Surrogate-model predictions

formula & space group & case & functional & result \\
\hline
ferroelectric orthorhombic HfO2 & - & substitutional Li on the Hf site adjacent to interstitial C & estimated HSE06 & stabilization energy of the pair in Li_Hf(-3) + C_i(0) → Li_Hf–C_i(-3) 1.15 eV \\
4H-SiC & P63mc & one Lu atom in place of a host C atom and the P-on-C substitution side by side & surrogate HSE06 & binding energy (positive if they attract) (Lu_C(+2) + P_C(+1) → Lu_C–P_C(+3)) -0.45 eV \\
α-Al2O3 & R-3c & gallium replacing an aluminum atom next to sodium in place of one aluminum atom & surrogate HSE06 & binding energy (positive if they attract) (Fermi level at mid-gap) 0.04 eV \\